Estimates from a network trained on simulations for materials that may not exist (not simulated directly).

Crystal & Space group & System & Functional & Remark & Result \\
\hline
ZrRuAu$_{2}$ & P4/mmm, no. 123 & neutral vacant zirconium site, under zirconium-rich conditions & ML-DFT (r2SCAN) & - & ΔE$_{f}$ 2.86 eV \\
ZrTaTiNbIr$_{4}$ & P4/mmm, no. 123 & - & ML-DFT (r2SCAN) & - & bulk elastic modulus 255 GPa \\
amorphous Sn56Mo27Ti17 oxide & - & - & ML-r²SCAN+rVV10 & a learned potential made the glass & Young modulus 95 GPa \\
Ni(001) on Sr2TiO4(001) (K2NiF4 structure) & - & - & ML-r²SCAN+rVV10 with HSE06 band edges & - & n-SBH 0.56 eV \\